Properties predicted by machine learning for materials that may not exist (not first-principles results).

According to ML-r2SCAN+rVV10, Rb$_2$Tl$_4$VSbSe$_8$ (space group P3) has an E$_{coh}$ of 3.26 eV/atom.
According to ML-r2SCAN, Ba$_3$Rh$_3$In (space group Cmcm) has an E$_{coh}$ of 3.88 eV/atom.
At the ML-r2SCAN level, Tl$_{24}$Rh$_8$O$_{33}$ (space group Fmm2) shows an E$_{coh}$ of 3.84 eV/atom.
According to ML-r2SCAN+rVV10, WTe$_4$O$_5$F$_{20}$ (space group P$\bar{1}$) has an E$_{coh}$ of 3.71 eV/atom.
At the ML-r2SCAN+rVV10 level, BaB3N3F2 (space group P-1) shows an E$_{coh}$ of 6.43 eV/atom.
According to ML-r2SCAN+rVV10, In$_3$SbS$_6$ (space group Pc) has an E$_{coh}$ of 3.55 eV/atom.
According to ML-r2SCAN, Y3Mg5Zn3GaAg4 (space group R-3m) has an E$_{coh}$ of 2.72 eV/atom.
At the ML-r2SCAN level, La$_6$Nb$_3$In$_{18}$Ni$_5$ (space group Pmm2) shows an E$_{coh}$ of 3.89 eV/atom.
At the ML-r2SCAN+rVV10 level, MgB$_4$ (space group C2/m) shows an E$_{coh}$ of 5.56 eV/atom.
At the ML-r2SCAN+rVV10 level, MnHOsF (space group C2/m) shows an E$_{coh}$ of 4.64 eV/atom.
According to ML-r2SCAN, ZrNi$_4$Be$_2$ (space group R$\bar{3}$m) has an E$_{coh}$ of 4.88 eV/atom.
According to ML-r2SCAN, Hg$_2$SrZnSe$_4$ (space group P$\bar{4}$2m) has an E$_{coh}$ of 2.63 eV/atom.
At the ML-r2SCAN level, K$_2$ZrSe$_3$ (space group I$\bar{4}$2m) shows an E$_{coh}$ of 4.02 eV/atom.
According to ML-r2SCAN, MgPdAlO (space group P4/nmm) has an E$_{coh}$ of 4.75 eV/atom.
According to ML-r2SCAN, HfCCr (space group Imma) has an E$_{coh}$ of 6.29 eV/atom.
According to ML-r2SCAN+rVV10, La$_2$Fe$_2$Cl (space group P6$_3$/mmc) has an E$_{coh}$ of 4.63 eV/atom.
According to ML-r2SCAN, Zr$_6$ScNbSnGe$_6$C$_3$ (space group R3) has an E$_{coh}$ of 5.95 eV/atom.
At the ML-r2SCAN+rVV10 level, Co3HgSe4 (space group P63/mmc) shows an E$_{coh}$ of 3.52 eV/atom.
At the ML-r2SCAN+rVV10 level, ScB$_2$N$_2$H$_{11}$ (space group P2$_1$/c) shows an E$_{coh}$ of 3.66 eV/atom.
At the ML-r2SCAN level, NaBaAgGeO$_4$ (space group R3) shows an E$_{coh}$ of 4.53 eV/atom.
At the ML-r2SCAN level, Y$_3$Mg$_2$Al$_6$Pd$_5$Au$_4$ (space group Cmmm) shows an E$_{coh}$ of 4.39 eV/atom.
At the ML-r2SCAN level, Hf$_{14}$ZrRuO$_{32}$ (space group P1) shows an E$_{coh}$ of 7.61 eV/atom.
According to ML-r2SCAN, Y$_3$Zr$_3$Mn$_4$Ni$_7$Sn$_3$ (space group I4/mmm) has an E$_{coh}$ of 4.67 eV/atom.
At the ML-r2SCAN level, Ru-1212 (Sr$_2$GdCu$_2$RuO$_8$) (space group P4/mmm) shows an E$_{coh}$ of 5.29 eV/atom.